Machine-learning estimates, not calculations

With estimated HSE06 hybrid DFT, we obtain for the complex formed by Lu incorporated on the B sublattice and Mg incorporated on the B sublattice in boron nitride (BN) (space group F-43m) a binding energy (positive if they attract) (Lu_B(0) + Mg_B(0) → Lu_B–Mg_B(0)) of 1.04 eV. Calculations on the complex formed by substitutional Br and substitutional S in elemental silicon (Si) with ML-HSE06 hybrid DFT yield a binding energy (positive if they attract) (Br_Si(+1) + S_Si(+1) → Br_Si–S_Si(+2)) of 2.03 eV. With ML-estimated r2SCAN meta-GGA, we obtain for diffusion of interstitial Nb in bulk 2H-tungsten disulphide (2+ charge state) a migration barrier of 1.41 eV. With estimated HSE06 hybrid DFT, we obtain for the complex formed by Bi incorporated on the Si sublattice and P incorporated on the Ge sublattice in zinc-blende Si0.5Ge0.5 (ordered alloy structure) (remark: shallow levels aren't counted) a transition level above valence band (+2/0) of 0.43 eV. Calculations on the complex formed by Fe incorporated on the Cd sublattice and a Te vacancy defect in cadmium(II) telluride (CdTe) with ML-estimated HSE06 hybrid DFT yield a binding energy (positive if they attract) (Fe_Cd(0) + v_Te(0) → Fe_Cd–v_Te(0)) of 0.3 eV. With ML-estimated HSE06 hybrid DFT, we obtain for Hf on O's site next to La on Hf's site in monoclinic HfO2 (space group P21/c) a binding energy (positive if they attract) (Hf_O(+1) + La_Hf(-1) → Hf_O–La_Hf(0)) of 1.1 eV. With surrogate HSE06 hybrid DFT, we obtain for the complex formed by Zr incorporated on the Al sublattice and interstitial Cr in alpha-aluminium oxide (remark: shallow levels aren't counted) a transition level above valence band (0/-1) of 7.01 eV. With estimated HSE06 hybrid DFT, we obtain for the complex formed by S incorporated on the N sublattice and interstitial Mn in gallium(III) nitride (GaN) (remark: shallow levels aren't counted) a transition level above valence band (+2/+1) of 1.78 eV. With ML-estimated HSE06 hybrid DFT, we obtain for the complex formed by Lu incorporated on the Ga sublattice and interstitial vanadium in gallium(III) antimonide (GaSb) a binding energy (positive if they attract) (between neutral defects) of 0.23 eV. With ML-estimated HSE06 hybrid DFT, we obtain for the complex formed by Ag incorporated on the In sublattice and interstitial H in indium(III) phosphide (InP) a binding energy (positive if they attract) (Ag_In(-1) + H_i(+1) → Ag_In–H_i(0)) of 0.99 eV. With surrogate HSE06 hybrid DFT, we obtain for the complex formed by C incorporated on the O sublattice and interstitial Co in magnesia (MgO) (remark: shallow levels aren't counted) a transition level above valence band (+7/+6) of 0.19 eV. With ML-estimated HSE06 hybrid DFT, we obtain for the complex formed by Nb incorporated on the In sublattice and interstitial Fe in bixbyite indium sesquioxide (remark: shallow levels aren't counted) a transition level above valence band (+5/+4) of 0.27 eV. Calculations on diffusion of interstitial Nb in rhombohedral lithium metatantalate (2+ charge state) with estimated r2SCAN meta-GGA yield a migration barrier of 2.04 eV. With estimated r2SCAN meta-GGA, we obtain for diffusion of interstitial C in zinc(II) selenide (ZnSe) (2+ charge state) a migration barrier of 0.84 eV. Calculations on Zr migration by the interstitial mechanism in AlAs (space group F-43m) (zinc-blende, charge +2) with ML-predicted HSE06 hybrid DFT yield a migration barrier of 1.79 eV. With estimated HSE06 hybrid DFT, we obtain for C on Mo's site next to Sr on Mo's site in 2H-MoS2 (space group P63/mmc) a binding energy (positive if they attract) (between neutral defects) of 1.8 eV.